Q: What does ML-r2SCAN with spin–orbit coupling give for YIn₃Co₄O₁₂ (space group Im3̄)?
A: The conduction spin splitting is 0.0 meV.

Q: What does ML-r2SCAN with spin–orbit coupling give for Li₃OBr (lithium oxybromide) (space group Pm3̄m)?
A: The conduction spin splitting is 0.0 meV.

Q: What does ML-r2SCAN with spin–orbit coupling give for MgSrPI (space group R3m)?
A: The conduction spin splitting is 0.1 meV.

Q: What does ML-r2SCAN with spin–orbit coupling give for Na4MgZnSe2S2 (space group Pc)?
A: The conduction spin splitting is 0.0 meV.

Task: estimate the ML-r2SCAN with spin–orbit coupling result for CsRb₃Ba₃Sc₄BeSe₁₂ (space group P1̄).
Answer: conduction spin splitting 0.0 meV

Task: estimate the ML-r2SCAN with spin–orbit coupling result for C₁₆H₁₁Br₃N₂O₃ (space group P1̄).
Answer: conduction spin splitting 0.0 meV

Q: What does ML-r2SCAN with spin–orbit coupling give for Ca3AlTi2Ge3O14F (space group P-1)?
A: The conduction spin splitting is 0.0 meV.

Q: What does ML-r2SCAN with spin–orbit coupling give for BaGe(SO₄)₃ (space group R3c)?
A: The conduction spin splitting is 0.0 meV.

Task: estimate the ML-r2SCAN with spin–orbit coupling result for Bi₃YTi₄O₁₄ (space group R3̄m).
Answer: conduction spin splitting 0.0 meV

Q: What does ML-r2SCAN with spin–orbit coupling give for C₉H₁₀N₂OS (space group P2₁)?
A: The conduction spin splitting is 0.0 meV.

Task: estimate the ML-r2SCAN with spin–orbit coupling result for SrBiAlO₅ (space group C2/c).
Answer: conduction spin splitting 0.0 meV

Task: estimate the ML-r2SCAN with spin–orbit coupling result for LuYMgS₄ (space group Imma).
Answer: conduction spin splitting 0.0 meV